# Learned estimates of DFT results (not calculations)

KAg2Au3 (space group P6/mmm), (10-10) surface by ML-r²SCAN => surface energy 0.71 J/m^2